# Values estimated by a neural network for real and hypothetical materials (not first-principles results)

single-layer SnSe2 supported on Rh (110) / ML-r2SCAN+rVV10 with HSE06 band edges (remark: this method failed a lab check) / n-type Schottky barrier height 0.26 eV
beryllium copper tin sulfide BeCu2Sn2S6 [#15], temperature: 300 / ML-r2SCAN / average LTC at 300 K excluding isotope scattering, from r2SCAN Boltzmann transport calculations 2.46 W m⁻¹ K⁻¹